- AgLa₃Se₇Si(101̄0) surface [P6₃], from the bulk band edges: ML-HSE ionization energy 5.74 eV
- Lu₂O₇Ti₂(113) surface [P4₁2₁2], from the bulk band edges: ML-r²SCAN ionization energy 7.11 eV
- Ga₂S₃(112̄0) surface [P6₁], from the bulk band edges: ML-r²SCAN ionization energy 6.31 eV
- AsBrCrHgO₁₀Te₂(211) surface [Ama2], from the bulk band edges: ML-r²SCAN ionization energy 6.60 eV
- O₆Ti₂Zr(110) surface [C2/c], from the bulk band edges: ML-HSE ionization energy 8.25 eV
- AlRb₃Sb₂(110) surface [Ibam], from the bulk band edges: ML-HSE ionization energy 2.18 eV
- Ag₂Br₃Rb(001) surface [Cmcm], from the bulk band edges: ML-r²SCAN+rVV10 ionization energy 5.93 eV
- CsP₂Si₃(110) surface [Cmc2₁], from the bulk band edges: ML-HSE ionization energy 3.71 eV